Machine-learning estimates, not calculations

1. Pm-3m LuMg(100) on Fd-3m YRh2(110): estimated r2SCAN+rVV10 work of separation (WoS) 4.36 J/m2
2. Mo(111) deposited on hexagonal Si3N4(10-10): estimated r2SCAN+rVV10 (remark: this method failed a lab check: work of separation) work of separation (WoS) 3.13 J/m2
3. Pnnm CrB4(100) on R32 Ni3S2(10-11): estimated r2SCAN+rVV10 work of separation (WoS) 3.43 J/m2
4. fcc Co(100) deposited on ZrTe(10-10): estimated r2SCAN+rVV10 work of separation (WoS) 1.43 J/m2